Surrogate-model predictions

| Crystal | Space group | Case | Functional | Remark | Result |
|---|---|---|---|---|---|
| β-Ga2O3 | - | I on O's site next to In on Ga's site | surrogate HSE06 | shallow levels aren't counted | ε(+2/+1) − E_V 0.61 eV |
| HfO2 | Pca21 | interstitial F paired with the Be interstitial at nearest-neighbour distance | ML-estimated HSE06 | shallow levels aren't counted | E(+2/+1) − E_VBM 0.71 eV |
| rock-salt MgO | - | complex of a Be_Mg substitution and a fluorine atom at an interstitial site | estimated HSE06 | shallow levels aren't counted | energy of the 0/-1 transition above the valence band top 1.44 eV |
| quartz (SiO2) | P3221 | Ge occupying one Si site directly beside the K-on-Si substitution | surrogate HSE06 | shallow levels aren't counted | thermodynamic -1/-2 level above the valence band 3.39 eV |
| Hf0.5Zr0.5O2 in hafnia's polar orthorhombic form, with Hf and Zr in alternate (001) planes | - | Sc_Hf-W_Hf pair | surrogate HSE06 | shallow levels aren't counted | ε(-4/-5) above the valence band maximum 5.44 eV |
| sapphire (Al2O3) | - | C_O substitutional defect with one K atom in an interstitial position as its nearest neighbour | ML-predicted HSE06 | shallow levels aren't counted | 0/-1 ionization level above the VBM 4.68 eV |
| silicon | - | one Sb atom in place of a host Si atom adjacent to an extra Mn atom between lattice sites | ML-predicted HSE06 | shallow levels aren't counted | ε(+1/0) − E_V 1.01 eV |
| wurtzite GaN | - | C replacing a N atom paired with substitutional Mo on the Ga sublattice | ML-HSE06 | shallow levels aren't counted | transition level above valence band (+2/+1) 1.48 eV |
| β-Si3N4 | P63/m | complex of Hf at a site normally held by Si and Ga at a site normally held by N at nearest-neighbour separation | ML-estimated HSE06 | shallow levels aren't counted | +3/+2 ionization level above the VBM 0.2 eV |
| h-BN | P63/mmc | C on N's site next to interstitial Cr | ML-estimated HSE06 | shallow levels aren't counted | transition level above valence band (+1/0) 3.27 eV |
| baddeleyite (ZrO2) | - | Ba on Zr's site next to Sc on Zr's site | ML-HSE06 | shallow levels aren't counted | 0/-1 thermodynamic level (from VBM) 0.91 eV |
| HfSiO4 | I41/amd | single Al atom replacing Si and one Na atom in place of a host Hf atom side by side | surrogate HSE06 | shallow levels aren't counted | 0/-1 level relative to the VBM 0.84 eV |